Values estimated by a neural network for real and hypothetical materials

ML-DFT (r2SCAN) gives Hf<sub>2</sub>PdGa (space group P4/mmm) a ħω of the lowest plasmon of 15 eV.